Neural-network predictions for real and hypothetical materials (not simulated directly):

ML-r2SCAN+rVV10 gives YGe glass (atomic ratio Y:Ge = 85:15) (remark: a learned potential made the glass) a Young's modulus of 46.4 GPa. ML-r2SCAN+rVV10 predicts that Ge–Ga–Hf–O glass (23.1 at.% Ge, 6.5 at.% Ga, 4.8 at.% Hf and 65.6 at.% O) (remark: a learned potential made the glass) has a Young's modulus of 67 GPa. ML-r2SCAN+rVV10 predicts that Si–La–Al–O glass (18.5 at.% Si, 11.6 at.% La, 6.2 at.% Al and 63.7 at.% O) (remark: a learned potential made the glass) has a Young's modulus of 77 GPa. ML-r2SCAN+rVV10 gives amorphous Hf39Si31Zr17Al13 oxide (remark: a learned potential made the glass) a Young's modulus of 113 GPa. ML-r2SCAN+rVV10 predicts that AsSbTeSe glass (atomic ratio As:Sb:Te:Se = 17:11:62:10) (remark: a learned potential made the glass) has a Young's modulus of 19.4 GPa. ML-r2SCAN+rVV10 gives Y–Si–Ta–O glass (22.3 at.% Y, 7.6 at.% Si, 6.1 at.% Ta and 64 at.% O) (remark: a learned potential made the glass) a Young's modulus of 104 GPa. ML-r2SCAN+rVV10 predicts that amorphous B40Ga38Sn22 oxide (remark: a learned potential made the glass) has a Young's modulus of 91 GPa. ML-r2SCAN+rVV10 predicts that amorphous In55Ge45 oxide (remark: a learned potential made the glass) has a Young's modulus of 93 GPa. ML-r2SCAN+rVV10 predicts that Hf–Mg–O–N glass (24.6 at.% Hf, 13.8 at.% Mg, 58.5 at.% O and 3.1 at.% N) (remark: a learned potential made the glass) has a Young's modulus of 145 GPa. ML-r2SCAN+rVV10 predicts that Ta–Ge–O glass (21.7 at.% Ta, 8 at.% Ge and 70.3 at.% O) (remark: a learned potential made the glass) has a Young's modulus of 84 GPa. ML-r2SCAN+rVV10 predicts that Pb–Al–Hf–O glass (23 at.% Pb, 9.8 at.% Al, 9.8 at.% Hf and 57.4 at.% O) (remark: a learned potential made the glass) has a Young's modulus of 55 GPa. ML-r2SCAN predicts that MoZrTiB glass (atomic ratio Mo:Zr:Ti:B = 38:16:8:38) (remark: a learned potential made the glass; the modulus is about 15% above a fully relaxed glass's) has a Young's modulus of 206 GPa. ML-r2SCAN+rVV10 predicts that Al–Sr–O–N glass (32.2 at.% Al, 12.5 at.% Sr, 44.2 at.% O and 11.1 at.% N) (remark: a learned potential made the glass) has a Young's modulus of 110 GPa. ML-r2SCAN+rVV10 gives Zr–Si–Hf–O glass (18.3 at.% Zr, 7.7 at.% Si, 7.3 at.% Hf and 66.7 at.% O) (remark: a learned potential made the glass) a Young's modulus of 120 GPa. ML-r2SCAN+rVV10 gives Al–In–Hf–O glass (24.6 at.% Al, 13.1 at.% In, 2 at.% Hf and 60.4 at.% O) (remark: a learned potential made the glass) a Young's modulus of 136 GPa. ML-r2SCAN+rVV10 predicts that Ga–Si–In–Sn–O glass (11.4 at.% Ga, 10.7 at.% Si, 9.6 at.% In, 5.2 at.% Sn and 63.2 at.% O) (remark: a learned potential made the glass) has a Young's modulus of 96 GPa. ML-r2SCAN+rVV10 predicts that Nb–Ti–W–Si–O glass (21.3 at.% Nb, 3.5 at.% Ti, 2.9 at.% W, 1.2 at.% Si and 71.2 at.% O) (remark: a learned potential made the glass) has a Young's modulus of 61 GPa. ML-r2SCAN+rVV10 gives TaInSe glass (atomic ratio Ta:In:Se = 29:9:62) (remark: a learned potential made the glass) a Young's modulus of 41.1 GPa. ML-r2SCAN+rVV10 predicts that La–Al–Hf–Zr–O glass (15.6 at.% La, 12.1 at.% Al, 8.3 at.% Hf, 1.9 at.% Zr and 62 at.% O) (remark: a learned potential made the glass) has a Young's modulus of 105 GPa. ML-r2SCAN gives amorphous Ni52P27N21 (remark: a learned potential made the glass; the modulus is about 15% above a fully relaxed glass's) a Young's modulus of 122 GPa. ML-r2SCAN+rVV10 gives amorphous Ga53Si47 oxynitride with 41% N (remark: a learned potential made the glass) a Young's modulus of 132 GPa. ML-r2SCAN predicts that CoSiB glass (atomic ratio Co:Si:B = 72:3:25) (remark: a learned potential made the glass; the modulus is about 15% above a fully relaxed glass's) has a Young's modulus of 193 GPa. ML-r2SCAN gives FeTaSi glass (atomic ratio Fe:Ta:Si = 79:16:5) (remark: a learned potential made the glass; the modulus is about 15% above a fully relaxed glass's) a Young's modulus of 152 GPa. ML-r2SCAN+rVV10 predicts that GaGeAsSe glass (atomic ratio Ga:Ge:As:Se = 23:18:18:41) (remark: a learned potential made the glass) has a Young's modulus of 39.2 GPa. ML-r2SCAN+rVV10 gives Mg–B–Zn–O glass (24.5 at.% Mg, 11.8 at.% B, 10.8 at.% Zn and 52.9 at.% O) (remark: a learned potential made the glass) a Young's modulus of 99 GPa. ML-r2SCAN+rVV10 gives Al–Ti–Hf–O glass (19.4 at.% Al, 8.8 at.% Ti, 8.4 at.% Hf and 63.4 at.% O) (remark: a learned potential made the glass) a Young's modulus of 149 GPa. ML-r2SCAN+rVV10 predicts that amorphous Zn43Al28Ga16Sn13 oxide (remark: a learned potential made the glass) has a Young's modulus of 114 GPa. ML-r2SCAN+rVV10 gives Y–Hf–Zr–Nb–O glass (20.3 at.% Y, 9.8 at.% Hf, 3.3 at.% Zr, 2.9 at.% Nb and 63.8 at.% O) (remark: a learned potential made the glass) a Young's modulus of 124 GPa. ML-r2SCAN+rVV10 gives TaGeSiTe glass (atomic ratio Ta:Ge:Si:Te = 19:4:10:67) (remark: a learned potential made the glass) a Young's modulus of 25.5 GPa. ML-r2SCAN gives FeTiHfB glass (atomic ratio Fe:Ti:Hf:B = 70:8:6:16) (remark: a learned potential made the glass; the modulus is about 15% above a fully relaxed glass's) a Young's modulus of 151 GPa. ML-r2SCAN+rVV10 predicts that B–Ba–O–N glass (26.8 at.% B, 23.8 at.% Ba, 20.3 at.% O and 29.2 at.% N) (remark: a learned potential made the glass) has a Young's modulus of 40.5 GPa. ML-r2SCAN+rVV10 predicts that amorphous Ge14S38Te48 (remark: a learned potential made the glass) has a Young's modulus of 17.4 GPa.